Crystal; Symmetry; System; Theory; Remark; Result
CaZr2Fe9; R-3m; (10-11) surface; ML-DFT (r2SCAN); -; work function 3.19 eV
cubic Sr8Zn7; P213, #198; -; ML-DFT (r2SCAN); -; estimated band gap 0.00 eV
trigonal Ba3SeTe2; P-3m1, #164; -; ML-r²SCAN+rVV10; -; energy of formation -2.21 eV per atom
Te-Si-Se glass (20 at.% Si and 10 at.% Se, balance Te); -; -; ML-r²SCAN+rVV10; a learned potential made the glass; Young's modulus 16.1 GPa